Estimated by a model fitted to DFT

* C [Fd-3m], interstitial Li atom next to Ge on the C sublattice: estimated HSE06 binding energy (positive if they attract) (between neutral defects) 0.67 eV
* zinc-blende CdTe, Sn in interstitial configuration in the +2 charge state: estimated HSE06 rate-limiting migration barrier 0.93 eV
* monoclinic HfO2, nearest-neighbour pair of a single Se atom replacing O and the H interstitial: ML-estimated HSE06 (remark: shallow levels aren't counted) energy of the +7/+5 transition above the valence band top 0.56 eV
* β-Ga2O3, Sn at a site normally held by Ga directly beside a single Nb atom replacing Ga: surrogate HSE06 association energy for Nb_Ga(0) + Sn_Ga(+1) → Nb_Ga–Sn_Ga(+1) 0.02 eV
* cubic Y2O3 [Ia-3], substitutional N on the O sublattice beside Mn replacing an Y atom: ML-estimated HSE06 binding energy (positive if they attract) (between neutral defects) 1.05 eV
* tetragonal SnO, B_Sn substitution paired with Si on the O site: surrogate HSE06 energy gain upon B_Sn(-1) + Si_O(+4) → B_Sn–Si_O(+3) 2.73 eV
* wurtzite AlN [P63mc], O on N's site next to Y on Al's site: surrogate HSE06 binding energy (positive if they attract) (O_N(0) + Y_Al(0) → O_N–Y_Al(0)) 0.92 eV
* wurtzite GaN [P63mc], 1NN complex of substitutional Be on the Ga site with the Nb-on-Ga substitution: ML-estimated HSE06 (remark: shallow levels aren't counted) CBM-referenced depth of ε(0/-1) 0.03 eV
* SiC [F-43m], Ba_C + V_C complex [-2], 3C: ML-predicted HSE06 activation energy for migration 4.56 eV
* TiO2, +3 state of vacancy-mediated Br_O (V_O partner), rutile: ML-estimated r2SCAN diffusion barrier 1.82 eV
* ZnTe, H in interstitial configuration in charge state +1, zinc-blende: estimated r2SCAN migration energy 0.48 eV
* ZrO2 [P42/nmc], interstitially diffusing C with charge -2, tetragonal: surrogate HSE06 migration energy 1.58 eV
* θ-Al2O3 [C2/m], first-neighbour pair formed by a single Ni atom replacing Al and Ti at a site normally held by Al: ML-predicted HSE06 (remark: shallow levels aren't counted) E_C − ε(+2/+1) 6.52 eV
* wurtzite BeO, Au on interstitial sites in the +1 charge state: ML-estimated r2SCAN energy barrier for diffusion (excluding formation) 0.77 eV
* InGaZnO4 [P2/m], Al on the In sublattice paired with a vacancy left by a missing Zn atom at nearest-neighbour distance, an ordered alloy: ML-predicted HSE06 binding energy in the neutral charge state 0.14 eV
* silicon, Bi_Si-Cu_i complex: ML-predicted HSE06 equilibrium binding energy at mid-gap -0.39 eV
* Hf0.5Zr0.5O2 in hafnia's polar orthorhombic form, with Hf and Zr in alternate (001) planes, extra C atom between lattice sites and a single Fe atom replacing Zr on neighbouring sites: ML-HSE06 (remark: shallow levels aren't counted) -2/-4 thermodynamic level (from VBM) 4.18 eV
* rhombohedral LaAlO3, vacant O site beside Y substituting for Al: estimated HSE06 binding energy (positive if they attract) (Fermi level at the valence band's top) 0.19 eV
* quartz-type GeO2, interstitial C atoms with charge -2: estimated r2SCAN diffusion barrier 1.77 eV
* SiO2 [P3221], migration of interstitial carbon, α-quartz, charge -2: ML-r2SCAN migration barrier 2.06 eV
* zinc-blende ZnS, Ag on Zn's site next to Ga on Zn's site: estimated HSE06 (remark: shallow levels aren't counted) +1/0 transition level relative to the CBM (downward) 3.12 eV
* 2H-WSe2 [P63/mmc], complex of B replacing a W atom and Ga on the W site: ML-predicted HSE06 (remark: shallow levels aren't counted) transition level above valence band (-3/-4) 1.4 eV
* zinc-blende GaSb [F-43m], Ni_Ga-Te_Sb complex: estimated HSE06 binding energy of the pair in charge state 0 0.38 eV
* beta-Si3N4, complex of lithium in place of one silicon atom and interstitial carbon: surrogate HSE06 (remark: shallow levels aren't counted) transition level for +2/+1 relative to the VBM 0.4 eV
* zinc-blende GaAs [F-43m], interstitial Ga atom with K occupying one Ga site as its nearest neighbour: estimated HSE06 pair binding energy (K_Ga(-1) + Ga_i(+3) → K_Ga–Ga_i(+2)) 1.81 eV
* BAs, vacancy-mediated Ti_B (V_B partner) with charge -4, zinc-blende: ML-estimated r2SCAN activation energy for migration 3.68 eV
* rutile SnO2, 1NN complex of In occupying one Sn site with substitutional P on the O site: surrogate HSE06 binding energy (positive if they attract) (In_Sn(-1) + P_O(+1) → In_Sn–P_O(0)) 0.77 eV
* zinc-blende InP, Hf on In's site next to Se on P's site: ML-estimated HSE06 energy released by the reaction Hf_In(+1) + Se_P(+1) + 2 e⁻ → Hf_In–Se_P(0) -0.42 eV
* zinc-blende AlAs [F-43m], substitutional B on the Al sublattice next to F replacing an As atom: surrogate HSE06 (remark: shallow levels aren't counted) 0/-2 ionization level above the VBM 1.9 eV
* sphalerite ZnSe, substitutional Ga on the Se sublattice paired with N in place of one Se atom: surrogate HSE06 neutral complex dissociation energy 1.55 eV
* hexagonal La2O3, Mn on La's site next to Sr on La's site: surrogate HSE06 (remark: shallow levels aren't counted) energy of the -2/-3 transition above the valence band top 4.1 eV
* zircon, ZrSiO4, Cd occupying one Zr site and interstitial N on neighbouring sites: ML-HSE06 (remark: shallow levels aren't counted) CBM-referenced depth of ε(-3/-4) 0.86 eV